Learned estimates of DFT results for real and hypothetical materials (not simulated directly).

ML-r2SCAN+rVV10 and r2SCAN predicts that Ba4SbPO (I4mm) has a highest polar longitudinal frequency of 322 cm-1.

ML-r²SCAN gives InRh2Sc3 (P4/mmm, tetragonal) a daylight through a 10 nm film of 34.0 %.